Machine-learning estimates, not calculations

Formula & Functional & Remark & Ideal work of separation [J/m²] \\
\hline
Ru$_5$Si$_3$(110) (Pbam)/CaSnO$_3$(10-14) (R-3) stack & ML-r²SCAN+rVV10 & this method failed a lab check: work of separation & 1.9 \\
FeAl$_6$(001) (Cmcm)/Ir(111) (Fm-3m) stack & ML-r²SCAN+rVV10 & - & 5.1 \\
Cr(110) on PbO(001) (litharge structure) & ML-r²SCAN+rVV10 & this method failed a lab check: a work of adhesion's change between two substrates & 0.8 \\
P4/mmm CuAu(101) on F-43m Li2AgSb(110) & ML-r²SCAN+rVV10 & this method failed a lab check: work of separation & 1.7 \\
Zr$_5$Ge$_3$(10-10) (P6$_3$/mcm)/HfB$_2$(0001) (P6/mmm) stack & ML-r²SCAN+rVV10 & - & 5 \\
LaRh$_2$(100) (Fd-3m)/TiP$_2$S$_6$(100) (Fdd2) stack & ML-r²SCAN+rVV10 & this method failed a lab check: work of separation & 2.2 \\
MoO$_2$(010) (P2$_1$/c)/LiBr(110) (Fm-3m) stack & ML-r²SCAN+rVV10 & this method failed a lab check: work of separation & 0.6 \\
Cu(111) (Fm-3m)/Rb$_2$PtC$_2$(10-10) (P-3m1) stack & ML-r²SCAN+rVV10 & this method failed a lab check: work of separation & 0.5 \\
Ni$_5$Ge$_3$(100) (C2)/Mg$_2$Ge(110) (Fm-3m) stack & ML-r²SCAN+rVV10 & this method failed a lab check: work of separation & 2.3 \\
W$_2$C(101) (Pbcn)/RuO$_2$(100) (P4$_2$/mnm) stack & ML-r²SCAN+rVV10 & - & 4.2 \\
Ti$_2$O$_3$(11-20) (R-3c)/Li(110) (Im-3m) stack & ML-r²SCAN+rVV10 & - & 1.4 \\
Zr$_5$Ge$_3$(10-10) (P6$_3$/mcm)/TiO$_2$(112) (I4$_1$/amd) stack & ML-r²SCAN+rVV10 & this method failed a lab check: work of separation & 2.4 \\
R-3m Bi(0001) on R-3m KHoS2(0001) & ML-r²SCAN+rVV10 & this method failed a lab check: work of separation & 0.2 \\
NdNbO$_4$(010) (C2/c)/InGaP$_2$(100) (P-4m2) [zincblende (110)] stack & ML-r²SCAN+rVV10 & - & 0.5 \\
Zr$_2$Si(211) (I4/mcm)/Zr$_3$Te(110) (I-4) stack & ML-r²SCAN+rVV10 & - & 3.5 \\
Al(100) (Fm-3m)/ScPdSb(100) (F-43m) stack & ML-r²SCAN+rVV10 & this method failed a lab check: work of separation & 2 \\
Pm-3m ScPt3(100) on P4/nmm BaZrN2(001) & ML-r²SCAN+rVV10 & this method failed a lab check: work of separation & 2.1 \\
PtIn$_2$(111) (Fm-3m)/TaB$_2$(10-11) (P6/mmm) stack & ML-r²SCAN+rVV10 & - & 1.6 \\
Pnma Fe3C(110) on P4/mbm Mo3B2(100) & ML-r²SCAN+rVV10 & - & 4.5 \\
Pm-3m TmTl(110) on P42/mnm RuO2(100) & ML-r²SCAN+rVV10 & - & 3.8 \\
CuS(0001) (P6$_3$/mmc)/Y$_2$GeO$_5$(20-1) (C2/c) stack & ML-r²SCAN+rVV10 & this method failed a lab check: work of separation & 0.7 \\
TaC(100) (Fm-3m)/CaSe(100) (Fm-3m) stack & ML-r²SCAN+rVV10 & this method failed a lab check: work of separation & 0.6 \\
Pm-3m CoAl(110) on I4/mmm Pt2Si(112) & ML-r²SCAN+rVV10 & - & 4.2 \\
NbP(103) (I4$_1$md)/LaCu$_2$(0001) (P6/mmm) stack & ML-r²SCAN+rVV10 & - & 2.6 \\
I4/mmm Pt2Si(101) on R-3m RbSmO2(10-14) & ML-r²SCAN+rVV10 & this method failed a lab check: work of separation & 1.1 \\
Ba$_2$ZnBi$_2$(010) (Ibam)/BaTiF$_6$(10-10) (R-3m) stack & ML-r²SCAN+rVV10 & - & 0.4 \\
K$_3$As(10-10) (P6$_3$/mmc)/Li$_2$O(111) (Fm-3m) stack & ML-r²SCAN+rVV10 & - & 0.2 \\
R-3c Ni3C(11-23) on P63/mmc TaS2(0001) & ML-r²SCAN+rVV10 & - & 1.8 \\
RbBr(100) (Fm-3m)/InGaN$_2$(010) (Pmc2$_1$) [wurtzite (10-10)] stack & ML-r²SCAN+rVV10 & - & 0.5 \\
Cmcm NiB(110) on Pm-3m YPt3(110) & ML-r²SCAN+rVV10 & - & 4.7 \\
NiSb(10-10) (P6$_3$/mmc)/Cs$_2$P$_3$(100) (Fmmm) stack & ML-r²SCAN+rVV10 & this method failed a lab check: work of separation & 0.5 \\
HfRu(100) (Pm-3m)/K$_2$PdCl$_4$(001) (P4/mmm) stack & ML-r²SCAN+rVV10 & this method failed a lab check: work of separation & 1.5 \\